Surrogate-model predictions for real and hypothetical materials (not calculations)

With ML-r2SCAN+rVV10, we obtain for BL SrHBr (remark: this method failed a lab check) a W_sep of 0.320 J/m². Calculations on bilayer InGeTe with ML-r2SCAN+rVV10 (remark: this method failed a lab check) yield a W_sep of 0.253 J/m². With ML-r2SCAN+rVV10, we obtain for BL PtTeAs (remark: this method failed a lab check) a W_sep of 0.587 J/m². With ML-r2SCAN+rVV10, we obtain for BL ZnInGaS4 (remark: this method failed a lab check) a W_sep of 0.347 J/m². Calculations on BL VI2 with ML-r2SCAN+rVV10 (remark: this method failed a lab check) yield a W_sep of 0.206 J/m². With ML-r2SCAN+rVV10, we obtain for BL V2GeS6 (remark: this method failed a lab check) a W_sep of 0.319 J/m². Calculations on bilayer La2AsBr2 with ML-r2SCAN+rVV10 (remark: this method failed a lab check) yield a W_sep of 0.203 J/m². Calculations on bilayer Pd3Pb2Te2 with ML-r2SCAN+rVV10 (remark: this method failed a lab check) yield a W_sep of 0.572 J/m². With ML-r2SCAN+rVV10, we obtain for BL CrOI (remark: this method failed a lab check) a W_sep of 0.265 J/m². With ML-r2SCAN+rVV10, we obtain for BL InGeTe3 (remark: this method failed a lab check) a W_sep of 0.264 J/m². Calculations on BL HfTeSe4 with ML-r2SCAN+rVV10 (remark: this method failed a lab check) yield a W_sep of 0.276 J/m². With ML-r2SCAN+rVV10, we obtain for bilayer TiOBr (remark: this method failed a lab check) a W_sep of 0.232 J/m². Calculations on BL TaCoTe3 with ML-r2SCAN+rVV10 (remark: this method failed a lab check) yield a W_sep of 0.339 J/m². Calculations on BL Zn2Al2Se5 with ML-r2SCAN+rVV10 (remark: this method failed a lab check) yield a W_sep of 0.304 J/m². With ML-r2SCAN+rVV10, we obtain for BL ZrTiTe4 (remark: this method failed a lab check) a W_sep of 0.343 J/m². Calculations on BL InTeI with ML-r2SCAN+rVV10 (remark: this method failed a lab check) yield a W_sep of 0.197 J/m². Calculations on BL Zn3Se2O5(OH)4 with ML-r2SCAN+rVV10 (remark: this method failed a lab check) yield a W_sep of 0.306 J/m². With ML-r2SCAN+rVV10, we obtain for bilayer Mn2BiTe2 (remark: this method failed a lab check) a W_sep of 0.408 J/m². Calculations on BL Ni2SbTe2 with ML-r2SCAN+rVV10 (remark: this method failed a lab check) yield a W_sep of 0.423 J/m². Calculations on BL Ta2Pd3Se5 with ML-r2SCAN+rVV10 (remark: this method failed a lab check) yield a W_sep of 0.363 J/m². With ML-r2SCAN+rVV10, we obtain for BL ThSe3 (remark: this method failed a lab check) a W_sep of 0.277 J/m². With ML-r2SCAN+rVV10, we obtain for BL MoMnTeO6 (remark: this method failed a lab check) a W_sep of 0.541 J/m². With ML-r2SCAN+rVV10, we obtain for BL MnSe (remark: this method failed a lab check) a W_sep of 0.350 J/m². Calculations on BL BiF3 with ML-r2SCAN+rVV10 (remark: this method failed a lab check) yield a W_sep of 0.432 J/m².